Crystal & Space group & Theory & Result \\
\hline
Tl$_{8}$Sb$_{7}$P & #216 & ML-HSE06 & predicted E$_{g}$ 0.00 eV \\
Cu$_{3}$Au (111)/monolayer GaS junction & - & ML-r2SCAN+rVV10 & work of adhesion W$_{adh}$ for rigid separation 0.50 J/m2 \\
Cu3Au(111) on Al-ended LiAlO2(101) (γ-LiAlO2 structure) & - & ML-r2SCAN+rVV10 with HSE06 band edges & electron injection barrier 3.36 eV \\
Mg on GaN(0001) & - & ML-r2SCAN & specific interface energy γ$_{i}$ -0.52 J/m2 \\